According to ML-r²SCAN+rVV10 with HSE06 band edges, PdSe₂ monolayer/NiSi₂(111) (remark: this method failed a lab check) has an electron barrier height of 0.98 eV.
According to ML-r²SCAN and r²SCAN+rVV10, InAl3Sb4 (P-43m) has an optical permittivity ε_opt of 11.0.